| formula | symmetry | system | theory | remark | result |
|---|---|---|---|---|---|
| Cr$_{3}$Np$_{2}$ | I4/mmm | - | ML-DFT (r2SCAN) | - | K$_{0}$ 70 GPa |
| Hf2GaC | P63/mmc | Hf and C on each other's sites, charge: 0 | ML-DFT (r2SCAN) | - | close anti-site pair energy 8.89 eV |
| Si/amorphous Sr$_{0.7}$Al$_{0.3}$O$_{0.84}$N$_{0.21}$ interface | - | - | ML-r²SCAN with hybrid band edges | a learned potential made the glass; this method failed a lab check | conduction-band offset ΔE$_{c}$ (Sr$_{0.7}$Al$_{0.3}$O$_{0.84}$N$_{0.21}$ relative to Si) 0.77 eV |
| a-As$_{19}$Sb$_{17}$Se$_{64}$ | - | - | ML-r²SCAN+D3 | a learned potential made the glass | estimated electronic gap not counting tail states 1.44 eV |
| Fe$_{2}$La$_{2}$O$_{5}$ | Pnnm | - | ML-r²SCAN+U | - | estimated bandgap energy 1.79 eV |
| MgBe2Mo3O12 | C2/m | - | ML-r²SCAN+U | - | heat of formation -2.27 eV atom⁻¹ |
| Pbcn Mo2C(101) on I4/mmm Sm2O2Te(103) | - | - | ML-r²SCAN+rVV10 | this method failed a lab check | work per unit area to separate the interface into two free surfaces 1.91 J m⁻² |
| CaO$_{12}$SSe$_{2}$Sr$_{2}$ | P2$_{1}$ | - | ML-hybrid DFT (HSE06) | - | ε$_{∞}$ 2.64 |
| Cu$_{2}$GeO$_{3}$ | Imm2 | Cu–Ge exchange defect, charge: 0 | ML-DFT (r2SCAN) | - | close anti-site pair energy 1.82 eV |
| AcN | P6$_{3}$mc | - | ML-G0W0 with spin-orbit coupling | - | estimated bandgap energy 1.10 eV |
| KNbO$_{5}$PrRb(001) surface | P4/nmm | from the bulk band edges | ML-DFT (r2SCAN) | 4f levels left out | IP 3.93 eV |
| BiCsCuO$_{4}$ | Imma | - | ML-DFT (r2SCAN) | - | heat of formation -1.04 eV atom⁻¹ |
| YScO$_{3}$ (100) contacted by Ni (110) | - | - | ML-r²SCAN+rVV10 with HSE06 band edges | this method failed a lab check | E$_{c}$ − E$_{F}$ at the interface 2.73 eV |
| Ba$_{2}$S$_{2}$Se$_{2}$Sn | P2$_{1}$/m | - | ML-r²SCAN and r²SCAN+rVV10 | - | ε$_{∞}$ 5.19 |
| PbTe (110) on top of MnPt (001) | - | - | ML-r²SCAN+rVV10 | this method failed a lab check | work per unit area to separate the interface into two free surfaces 1.89 J m⁻² |
| As$_{2}$Se$_{5}$V$_{5}$(001) surface | P-1 | - | ML-r²SCAN+D4 | - | surface energy per unit area 0.55 J m⁻² |
| La$_{0.75}$In$_{0.25}$ metallic glass | - | - | ML-r²SCAN with HSE06's shift | a learned potential made the glass; this method failed a lab check | estimated Tauc gap 2.15 eV |
| GaN/amorphous P$_{0.5}$Sc$_{0.5}$O$_{1.22}$N$_{0.52}$ interface | - | - | ML-r²SCAN with hybrid band edges | a learned potential made the glass; this method failed a lab check | conduction-band offset ΔE$_{c}$ (P$_{0.5}$Sc$_{0.5}$O$_{1.22}$N$_{0.52}$ relative to GaN) 2.71 eV |
| Ba$_{2}$Ca$_{2}$RaSrTe$_{6}$ | R-3m | - | ML-DFT (r2SCAN) | - | high-frequency dielectric constant ε$_{∞}$ (r2SCAN) 5.50 |
| Ca$_{2}$O$_{8}$P$_{2}$Ra | P-1 | - | ML-hybrid DFT (HSE06) | - | ε$_{∞}$ 2.75 |
| InAs (110) contacted by β-Co (110) | - | - | ML-r²SCAN+rVV10 with HSE06 band edges | this method failed a lab check | E$_{c}$ − E$_{F}$ at the interface -0.39 eV |
| PrGa4Cu8Ni12Sn2Sb2 | Immm | - | ML-DFT (r2SCAN) | - | G 59 GPa |
| HfN (100)–1L-PtS$_{2}$ interface | - | - | ML-r²SCAN+rVV10 | - | W$_{ad}$ (unrelaxed) 2.63 J m⁻² |
| Sr2CaZn3 | P4/mmm | - | ML-DFT (r2SCAN) | - | estimated bandgap energy 0.00 eV |
| Nb$_{3}$Cu on an amorphous HfO$_{2}$ substrate | - | - | ML-DFT (r2SCAN) | a learned potential made the glass | W$_{sep}$ (unrelaxed) 2.58 J m⁻² |
| a-B$_{23}$Fe$_{27}$Te$_{9}$Ti$_{41}$ | - | - | ML-DFT (r2SCAN) | a learned potential made the glass | formation energy per atom -0.24 eV atom⁻¹ |
| amorphous Ta46Ga44Hf10 oxide | - | - | ML-r²SCAN with HSE06's shift | a learned potential made the glass; this method failed a lab check | estimated Tauc gap 4.88 eV |
| InPd$_{2}$Se$_{3}$(001) surface | Cmmm | - | ML-DFT (r2SCAN) | - | surface energy per unit area 0.37 J m⁻² |
| Ag$_{2}$Te$_{4}$Tl | R-3m | - | ML-vdW-DF-cx | - | estimated bandgap energy 0.00 eV |
| GeMgO$_{6}$W(0001) surface | P-31c | - | ML-DFT (r2SCAN) | - | IP 7.55 eV |
| monoclinic BiO$_{3}$Sr | - | - | ML-DFT (r2SCAN) | without LO-TO splitting | maximum zone-center phonon frequency (no LO-TO splitting) 543 1/cm |
| AsAu$_{2}$CuSe$_{4}$ | I-4 | Cu–As exchange defect, charge: 0 | ML-r²SCAN+rVV10 | - | close anti-site pair energy 0.82 eV |